Estimates from a network trained on simulations for materials that may not exist (not calculations):

We ran ML-RPBE on the (1 0 0) surface of LiCdInO3 (Imm2) and found that its E_ads(N) from RPBE is 2.53 eV. We ran an ML model of the study of adsorption in HSE06 (starting from r2SCAN's structures) on the (0 1 0) surface of SrNdMnSbO6 (Pc) and found that its adsorption energy E_ads of OH calculated with the HSE06 hybrid functional is -0.38 eV. When the (01-15) surface of YZrTi2Mn2C2 (R-3m) is calculated with ML-RPBE, the E_ads(H) from RPBE is -1.04 eV. We ran an ML model of the study of adsorption in HSE06+D4 (starting from r2SCAN's structures) on the (1 0 0) surface of Ca3ScN3 (P21/c) and found that its O adsorption energy (HSE06+D4) is -0.37 eV. We ran ML-r²SCAN on the (0001) surface of CoAu (P-6m2) and found that its *H2O adsorption energy ΔE from r2SCAN is -0.17 eV. We ran an ML model of the study of adsorption in HSE06+D4 (starting from r2SCAN+rVV10's structures) on the (0 1 0) surface of BAl2As3 (Cc) and found that its O adsorption energy (HSE06+D4) is 0.01 eV. We ran an ML model of the study of adsorption in HSE06+D4 (starting from r2SCAN's structures) on the (1 0 2) surface of GdPdAsO (P4/nmm) and found that its E_ads of CO (HSE06+D4) is -0.67 eV. We ran ML-r²SCAN on the (010) surface of Al9In6Ge5 (Pmn21) and found that its *OH adsorption energy ΔE from r2SCAN is -0.87 eV. When the (1 1 0) surface of Pd2CuGe (Fm-3m) is calculated with ML-r²SCAN, the *OH adsorption energy ΔE from r2SCAN is 0.09 eV. We ran ML-r²SCAN on the (0 1 0) surface of Y4Zn5Ge6 (Cmc21) and found that its *OH adsorption energy ΔE from r2SCAN is -1.59 eV. When the (1 2 0) surface of BaHgIrO4 (Imma) is calculated with ML-r²SCAN, the *NH3 adsorption energy ΔE from r2SCAN is -1.40 eV. We ran ML-RPBE on the (2 1 1) surface of Ge3ThS4 (Pm-3n) and found that its E_ads(O) from RPBE is -0.45 eV. When the (0 1 0) surface of HfCr2P3 (Immm) is calculated with ML-r²SCAN, the *OH adsorption energy ΔE from r2SCAN is -1.00 eV. We ran ML-r²SCAN on the (001) surface of Ga2FeB5Pt2 (Immm) and found that its ΔE_F* (r2SCAN) is -0.90 eV. We ran an ML model of the study of adsorption in HSE06+D4 (starting from r2SCAN's structures) on the (1 1 0) surface of AgGaTe2 (silver gallium telluride) (I-42d) and found that its E_ads of H2O (HSE06+D4) is -0.79 eV. When the (1 1 1) surface of Ni3Co4Si (I4/mmm) is calculated with ML-RPBE, the E_ads(H) from RPBE is -0.51 eV. We ran an ML model of the study of adsorption in HSE06 (starting from r2SCAN+rVV10's structures) on the (10-10) surface of Zn2Y3O8 (P63mc) and found that its adsorption energy E_ads of CO calculated with the HSE06 hybrid functional is -1.21 eV. We ran ML-RPBE on the (20-21) surface of Zr6RuAs2 (P-62m) and found that its E_ads(H) from RPBE is -1.16 eV. When the (1 1 1) surface of BaNb3ZnO12 (Pbcn) is calculated with ML-RPBE, the E_ads(N) from RPBE is 1.38 eV. We ran ML-RPBE on the (0 2 1) surface of BaRb3F6 (Cmmm) and found that its E_ads(N) from RPBE is 2.31 eV. When the (1 1 1) surface of CaZn2Al (P4/mmm) is calculated with ML-RPBE, the E_ads(Cl) from RPBE is -1.87 eV. When the (1 1 -1) surface of Zr4In4Os3W (Pm) is calculated with ML-RPBE, the E_ads(N) from RPBE is -1.37 eV. When the (0001) surface of InMg2TaC2S2 (R-3m) is calculated with an ML model of the study of adsorption in HSE06 (starting from r2SCAN's structures), the hydrogen adsorption energy calculated with the HSE06 hybrid functional is 0.12 eV. When the (1 1 1) surface of Mg3Zr4N7 (C2/m) is calculated with ML-RPBE, the DFT-RPBE CO adsorption energy is -0.77 eV. We ran ML-RPBE on the (10-11) surface of NbNi2 (P6/mmm) and found that its DFT-RPBE OH adsorption energy is -1.02 eV. When the (1 0 0) surface of Cu2ZnSnS4 (CZTS) (I-4) is calculated with an ML model of the study of adsorption in HSE06 (starting from r2SCAN+rVV10's structures), the sulfur adsorption energy calculated with the HSE06 hybrid functional is -0.46 eV. When the (01-12) surface of AlCo (R-3m) is calculated with ML-r²SCAN, the ΔE_H* (r2SCAN) is -0.63 eV. We ran ML-r²SCAN on the (2 1 0) surface of LuAlO3 (LuAP) (Pm-3m) and found that its *CO adsorption energy ΔE from r2SCAN is -0.86 eV. When the (1 1 0) surface of V6Mn5Ir (Immm) is calculated with ML-r²SCAN, the ΔE_H* (r2SCAN) is -0.87 eV. When the (0 4 1) surface of Sc5PdGa2 (Cmce) is calculated with ML-r²SCAN, the *OOH adsorption energy ΔE from r2SCAN is 1.00 eV. We ran ML-RPBE on the (0001) surface of Zr4Mn3Zn3NiRh (P-6m2) and found that its DFT-RPBE COOH adsorption energy is -1.81 eV. We ran ML-BEEF-vdW, on RPBE's structures on the (1 0 1) surface of SiGeMo (I-4) and found that its H adsorption energy (BEEF-vdW) is -0.23 eV.